# A fitted model's guesses for real and hypothetical materials (not calculations)

C16H16Br2O14Zn2 in C2, no. 5 by ML-r²SCAN+rVV10 → effective mass of electrons 7.7 m_e